Estimated by a model fitted to DFT

{"compound": "P42/mnm MoO2(100) on Pm-3m SrHg(111)", "method": "ML-predicted r²SCAN+rVV10", "work of separation [J/m²]": 1.93}
{"compound": "Pm-3m YPt3(100) on P63/mmc InGaO3(11-20)", "method": "ML-predicted r²SCAN+rVV10", "remark": "this method failed a lab check: work of separation", "work of separation [J/m²]": 3.21}
{"compound": "Ti3Se4(10-10) (P63/m) on top of Bi2Ru2O7(110) (Fd-3m)", "method": "ML-predicted r²SCAN+rVV10", "work of separation [J/m²]": 2.4}
{"compound": "P63/mmc Re(0001) on Pbam Ti9Se2(010)", "method": "ML-predicted r²SCAN+rVV10", "work of separation [J/m²]": 3.19}
{"compound": "FeAl3Si2(100) (Pbcn) on top of Ti3B4(001) (Immm)", "method": "ML-predicted r²SCAN+rVV10", "work of separation [J/m²]": 3.29}
{"compound": "Pd3Sn(100) (Pm-3m) on top of LuRh2(100) (Fd-3m)", "method": "ML-predicted r²SCAN+rVV10", "work of separation [J/m²]": 3.87}
{"compound": "YGa2(0001) (P6/mmm) on top of Nb(110) (Im-3m)", "method": "ML-predicted r²SCAN+rVV10", "work of separation [J/m²]": 3.19}
{"compound": "Cr3C(010) (Pnma) on top of ZnTiO3(0001) (R-3)", "method": "ML-predicted r²SCAN+rVV10", "remark": "this method failed a lab check: work of separation", "work of separation [J/m²]": 2.98}
{"compound": "Mo(100) (Im-3m) on top of MoP(10-10) (P-6m2)", "method": "ML-predicted r²SCAN+rVV10", "work of separation [J/m²]": 5.19}
{"compound": "TiAl3(001) (I4/mmm) on top of Sr4As2O(001) (I4/mmm)", "method": "ML-predicted r²SCAN+rVV10", "remark": "this method failed a lab check: work of separation", "work of separation [J/m²]": 1.03}
{"compound": "Sr2NI(0001) (R-3m) on top of Al6Ge5(11-20) (R-3c)", "method": "ML-predicted r²SCAN+rVV10", "work of separation [J/m²]": 0.54}
{"compound": "Cu(100) (Fm-3m) on top of ThSe2(100) (Pnma)", "method": "ML-predicted r²SCAN+rVV10", "remark": "this method failed a lab check: work of separation", "work of separation [J/m²]": 1.08}